{"formula": "orthorhombic Lu₂W₃O₁₂(111)", "sg": "Pcca", "xc": "ML-r2SCAN", "ionization potential [eV]": 7.76}
{"formula": "NaNO3", "sg": "R-3c", "case": "(11-23) surface", "xc": "ML-r²SCAN+rVV10", "ionization potential [eV]": 6.56}
{"formula": "triclinic La₈CoAl₇O₂₄(201)", "sg": "P1̄", "xc": "ML-r2SCAN", "ionization potential [eV]": 5.81}
{"formula": "monoclinic MgZnBe₂Te₄(101)", "sg": "Pc", "xc": "ML-r²SCAN+rVV10", "ionization potential [eV]": 5.68}
{"formula": "orthorhombic Fe₃AlO₆(010)", "sg": "Pna2₁", "xc": "ML-r²SCAN+U", "ionization potential [eV]": 6.59}
{"formula": "trigonal SrBi₂O₆(0001)", "sg": "P3̄1m", "xc": "ML-r²SCAN+rVV10", "ionization potential [eV]": 5.71}
{"formula": "Rb15In3Sn2Ge4I30", "sg": "R3m", "case": "(0001) surface", "xc": "ML-r²SCAN+rVV10", "ionization potential [eV]": 4.88}
{"formula": "tetragonal Sn₂O(SO₄)", "sg": "P4̄2₁c", "case": "(110) slab", "xc": "ML-r2SCAN", "ionization potential [eV]": 6.39}
{"formula": "orthorhombic NaNbBAsO₆(100)", "sg": "Pna2₁", "xc": "ML-r2SCAN", "ionization potential [eV]": 6.52}
{"formula": "ScHo3S6", "sg": "P21/m", "case": "(101) surface", "xc": "ML-r2SCAN", "remark": "4f levels left out", "ionization potential [eV]": 6.18}
{"formula": "orthorhombic SrGd₂O₄(001)", "sg": "Pnma", "xc": "ML-r2SCAN", "ionization potential [eV]": 5.21}
{"formula": "tetragonal AsH₄ZnF₃(110)", "sg": "P4̄m2", "xc": "ML-r²SCAN+rVV10", "ionization potential [eV]": 7.19}
{"formula": "rhombohedral CaSn₃Cl₈(101̄1)", "sg": "R3̄m", "xc": "ML-r²SCAN+rVV10", "ionization potential [eV]": 6.69}
{"formula": "orthorhombic Gd₂OsO₅(001)", "sg": "Pnma", "xc": "ML-r2SCAN", "ionization potential [eV]": 4.06}
{"formula": "rhombohedral AcWN₃(022̄1)", "sg": "R3m", "xc": "ML-r2SCAN", "ionization potential [eV]": 4.54}
{"formula": "orthorhombic K₃LiGe₄(102)", "sg": "Pnma", "xc": "ML-r2SCAN", "ionization potential [eV]": 2.57}
{"formula": "orthorhombic Li₂Te(100)", "sg": "P2₁2₁2₁", "xc": "ML-r2SCAN", "ionization potential [eV]": 4.73}
{"formula": "KTlSe3", "sg": "P21/c", "case": "(10-1) surface", "xc": "ML-r2SCAN", "ionization potential [eV]": 4.41}
{"formula": "rhombohedral AuAlS₂(011̄2)", "sg": "R3̄m", "xc": "ML-r2SCAN", "ionization potential [eV]": 6.13}
{"formula": "CaBTiN3", "sg": "Cc", "case": "(010) surface", "xc": "ML-PBEsol", "ionization potential [eV]": 4.25}
{"formula": "triclinic K₃Pr₃Pa₃Si₂Cl₃O₁₆(301)", "sg": "P1̄", "xc": "ML-r2SCAN", "remark": "4f levels left out", "ionization potential [eV]": 5.68}
{"formula": "orthorhombic Sc₄AlGaC₄F₂(131)", "sg": "Amm2", "xc": "ML-r2SCAN", "ionization potential [eV]": 3.82}
{"formula": "Rb2Te", "sg": "Pnma", "case": "(011) surface", "xc": "ML-r2SCAN", "ionization potential [eV]": 3.08}
{"formula": "PtBr2F2", "sg": "C2/c", "case": "(110) surface", "xc": "ML-r2SCAN", "ionization potential [eV]": 7.50}
{"formula": "trigonal Zn₂TeS(112̄0)", "sg": "P3m1", "xc": "ML-r²SCAN+rVV10", "ionization potential [eV]": 5.39}
{"formula": "monoclinic InGa₂As₃(121̄)", "sg": "P2/m", "xc": "ML-r²SCAN+rVV10", "ionization potential [eV]": 5.14}
{"formula": "K2UO4", "sg": "I4/mmm", "case": "(001) surface", "xc": "ML-r2SCAN", "ionization potential [eV]": 4.10}
{"formula": "As4SeS2", "sg": "Pnma", "case": "(001) surface", "xc": "ML-r²SCAN+rVV10", "ionization potential [eV]": 5.74}
{"formula": "Sr2SbF", "sg": "Cmcm", "case": "(001) surface", "xc": "ML-r2SCAN", "ionization potential [eV]": 3.25}
{"formula": "triclinic Zn₄Hg₄TeSeS₆(001)", "sg": "P1̄", "xc": "ML-r²SCAN+rVV10", "ionization potential [eV]": 5.73}
{"formula": "monoclinic Mg₂As₂O₇(010)", "sg": "C2/m", "xc": "ML-r2SCAN", "ionization potential [eV]": 7.51}
{"formula": "rhombohedral Li₄RaAs₂(112̄0)", "sg": "R3̄m", "xc": "ML-r2SCAN", "ionization potential [eV]": 3.37}